# Output of a DFT surrogate for possibly hypothetical materials

Formula, Space group, Method, Remark, Predicted VBM–CBM gap [eV]
Gd7PmBi7O29(IO3), "P1, #1", ML-r2SCAN, 4f levels left out, 0.8
AgBa2GaSe4 (silver barium gallium selenide), "I-42m, #121", ML-r2SCAN+rVV10, -, 1.7